Estimates, from a fitted model

# ML-estimated χ [eV]; ML-estimated Debye temperature [K]; ML-estimated highest zone-centre phonon frequency [cm^-1]; ML-estimated bulk modulus K [GPa]
CdIn₄P₄S: 4.20, 270, 354, 65
Na3YInSb3: 2.87, 210, 200, 33.1
Zn₁₀SiSe₂S₁₀: 3.70, 320, 478, 69
DyAsI₃Cl₃: 3.56, 130, 310, 13.0
RbYNbMoN₅: 2.38, 360, 984, 77
CsAu₀.₈Ag₀.₂: 1.65, 110, 89.9, 15.0
Mo₀.₉₅W₀.₀₅Se₂: 4.03, 250, 357, 46.2
Hf3SnSe7: 4.50, 190, 226, 38.9